Machine-learning estimates, not calculations

Q: What does ML-r²SCAN+rVV10 give for a film of CsAu(100) on NiFe2O4(100) [spinel (110)]?
A: The W_sep is 1.06 J/m^2.